MgAl4V4B4MoO21 (R-3)
functional: ML-r²SCAN+U
isochoric specific heat at 298 K: 0.673 J/(g K)

Ca4ZnTe5 (R-3m)
functional: ML-r²SCAN+rVV10
isochoric specific heat at 298 K: 0.279 J/(g K)